Estimates only: a machine-learned model predicted what each named method would give, and no value below is a calculation or measurement. Some random noise has been added.

We consider interstitial Co directly beside a single Fe atom replacing Si in silicon, for which the ML-HSE06 pair binding energy (neutral charge states, negative if unbound) is about 1.31 eV.
The ML-HSE06 functional places the pairing energy (isolated neutral defects minus neutral pair, positive if bound) for a pair of adjacent defects in silicon comprising Ca occupying one Si site and an extra Na atom between lattice sites at 2.25 eV.
In ML-HSE06, the total association energy (energy released when the vacancy and all dopants come together, all species neutral) associated with a complex of one vacancy and three P and one In on adjoining lattice sites in germanium is 4.9 eV.
Modelling the first-neighbour pair formed by a single Au interstitial and one Ga atom in place of a host Si atom in SiGe (F-43m) (remark: all defects neutral) with ML-HSE06, one finds that the binding energy is about 1.0 eV.
For the neutral complex binding energy of the 1NN complex of substitutional Ta on the Ge site with one Mn atom in place of a host Ge atom in germanium, ML-HSE06 yields 2.1 eV.
For reference, the ML-HSE06 binding energy (energy released when two neutral defects form a neutral pair) for the Cr_i defect immediately neighbouring the Co-on-Ge substitution in SiGe (F-43m) is 1.9 eV.
The table lists the ML-HSE06 total binding energy (neutral cluster relative to all its separate neutral parts, positive if bound) for a cluster of one Mg and three As substituted next to a vacancy in Ge as 6.90 eV.
Using ML-HSE06, we find that the interstitial trapping energy (energy before capture minus energy after, neutral charge states throughout) for interstitial Ag trapped by a dopant-vacancy complex of composition In2V in Ge is 2.9 eV.
